Surrogate-model predictions

ML-predicted r2SCAN+rVV10 predicts that P6_3/mmc Ti3Al(10-10) on an Immm V3B4(001) substrate has a W_sep of 5 J/m^2.